Estimated by a model fitted to DFT

## orthorhombic Sr2Nb2O7 (010) grown on mullite-type Bi2Al4O9 (010)
ML-predicted r2SCAN+rVV10 results
work of separation: 0.74 J/m2